Surrogate-model predictions

A complex of Sr at a Zr site and an extra, interstitial Fe atom in monoclinic ZrO2 was studied in ML-estimated HSE06, where its fixed-charge binding energy for Sr_Zr(-2) + Fe_i(0) → Sr_Zr–Fe_i(-2) equals 0.33 eV. Within ML-HSE06, the first-neighbour pair formed by La on the Al sublattice and an extra Al atom between lattice sites in wurtzite AlN is found to have an energy gain upon La_Al(0) + Al_i(+1) → La_Al–Al_i(+1) of 0.56 eV. Within ML-HSE06, Mg on Hf's site next to Mn on Hf's site in HfO2 (Pca21) is found to have a binding energy of the -1 complex of 0.65 eV. Within ML-HSE06, the Lu_Ge-Na_Ge pair in alpha-quartz GeO2 is found to have a binding energy of the complex formed via Lu_Ge(0) + Na_Ge(-1) → Lu_Ge–Na_Ge(-1) of 1.98 eV. Within ML-estimated HSE06, one Ta atom in place of a host Ga atom adjacent to a single Ca atom replacing Ga in monoclinic Ga2O3 is found to have a binding energy (positive if they attract) (Ca_Ga(-1) + Ta_Ga(+1) → Ca_Ga–Ta_Ga(0)) of 0.53 eV. Within ML-estimated HSE06, Ge substituting for C and a single Nb atom replacing C on neighbouring sites in C (Fd-3m) is found to have a pair binding energy at total charge 0 of -1.08 eV. The Sb_Sn-Mn_i pair in rutile SnO2 was studied in ML-HSE06, where its binding energy with pair and constituents neutral equals 0.07 eV. A nearest-neighbor pair of substitutional Sc on the W sublattice and Li in place of one W atom in 2H-WSe2 (P63/mmc) was studied in ML-estimated HSE06, where its defect-pair binding energy for Li_W(0) + Sc_W(-1) → Li_W–Sc_W(-1) equals 1.2 eV. The nearest-neighbour pair of a single B atom replacing Si and substitutional Hf on the Si site in alpha-quartz SiO2 was studied in ML-predicted HSE06, where its neutral binding energy equals 0.52 eV. Nb on Mo's site next to Zn on Mo's site in molybdenite (MoS2) (P63/mmc) was studied in surrogate HSE06, where its binding energy (positive if they attract) (Nb_Mo(-1) + Zn_Mo(-1) → Nb_Mo–Zn_Mo(-2)) equals -0.3 eV. Within estimated HSE06, the Be_Si-Te_Si pair in 4H-SiC is found to have an energy lowering upon pairing, Be_Si(-2) + Te_Si(0) → Be_Si–Te_Si(-2) of 0.57 eV. Within estimated HSE06, the 1NN complex of Cu occupying one B site with one Si atom in place of a host B atom in h-BN (P63/mmc) is found to have a pair binding energy (Cu_B(0) + Si_B(+1) → Cu_B–Si_B(+1)) of 0.68 eV. The Ta_In-V_P pair in zinc-blende InP was studied in surrogate HSE06, where its charge-neutral pair binding energy equals 1.26 eV. Within surrogate HSE, Ag on Si's site next to interstitial vanadium (V, which isn't a vacancy) in diamond cubic Si (Fd-3m) is found to have a pair binding energy (positive = bound) for Ag_Si (q = 0) + vanadium_i (q = +2) ⇌ (Ag_Si-vanadium_i) (q = +2) of 1.06 eV. Within ML-predicted HSE06, the Sc-on-Al substitution in the first coordination shell of an interstitial Cu atom in sapphire (Al2O3) is found to have a charge-conserving binding energy for Sc_Al(0) + Cu_i(+1) → Sc_Al–Cu_i(+1) of 0.32 eV. A nearest-neighbor pair of a Cr_i interstitial and Ca substituting for Ga in wurtzite GaN was studied in estimated HSE06, where its Fermi-level-dependent binding energy at mid-gap equals 1.5 eV. Within ML-predicted HSE06, the nearest-neighbour pair of the H interstitial and O substituting for S in sphalerite (ZnS) is found to have a binding energy (positive if they attract) (Fermi level at mid-gap) of 0.9 eV. Within ML-HSE06, Li on Ti's site next to Sb on Ti's site in anatase TiO2 is found to have a fixed-charge binding energy (q = +1) of 0.22 eV. The In-on-Hf substitution in the first coordination shell of interstitial Be in hafnon (HfSiO4) was studied in ML-HSE06, where its binding energy of the neutral pair equals 4.37 eV. The Li_In-Mg_In complex in bixbyite In2O3 was studied in ML-HSE06, where its energy gain upon Li_In(0) + Mg_In(-1) → Li_In–Mg_In(-1) equals 0.71 eV. Within estimated HSE06, Mo on Ga's site next to a vacancy of P in zinc-blende GaP is found to have a binding energy (positive if they attract) (Mo_Ga(0) + v_P(+1) → Mo_Ga–v_P(+1)) of 1.24 eV. Within estimated HSE06, the Cl_O-F_O pair in C-type Y2O3 is found to have a reaction energy gain for Cl_O(0) + F_O(-1) → Cl_O–F_O(-1) of 0.4 eV. B on Si's site next to interstitial K in beta-Si3N4 (P63/m) was studied in ML-HSE06, where its stabilization energy of the pair in B_Si(0) + K_i(+1) → B_Si–K_i(+1) equals 0.61 eV. The B_La substitutional defect with the V_La defect as its nearest neighbour in A-La2O3 was studied in ML-predicted HSE06, where its energy released by the reaction B_La(-2) + v_La(-3) → B_La–v_La(-5) equals -0.25 eV.